Machine-learning estimates for possibly hypothetical materials (not first-principles results):

[ML-DFT-r2SCAN] Ga4Si3O12 [P2/m]: estimated E_g = 3.95 eV
[ML-r2SCAN+rVV10] GeSe3 [Cm] (remark: without LO-TO splitting): maximum zone-center phonon frequency (no LO-TO splitting) = 330 cm^-1
[ML-r2SCAN+rVV10 with HSE06 band edges] hexagonal AuSn (10-11) on cubic RuSe2 (100) (remark: this method failed a lab check): Schottky barrier height for electrons = -0.03 eV
[ML-DFT-r2SCAN] Ge3RhSb7 [Pnma], (100) surface: r²SCAN adsorption energy of H = 0.05 eV